Estimated by a model fitted to DFT

Compound & System & Theory & Remark & Result \\
\hline
β-Ga2O3 & S_O-O_i complex & surrogate HSE06 & - & energy gain upon S_O(0) + O_i(0) → S_O–O_i(0) 0.58 eV \\
monoclinic HfO2 & interstitial C atom and P substituting for Hf side by side & surrogate HSE06 & shallow levels aren't counted & ε(-1/-3) referenced to the valence band edge 4.52 eV \\